non-crystalline arsenic-sulfur (44 at.% As and 56 at.% S) by ML-HSE06 (remark: a learned potential made the glass) => estimated bandgap without tail states 2.61 eV
Be/ZrO2 by ML-r2SCAN (remark: a learned potential made the glass) => rigid work of separation 2.99 J/m^2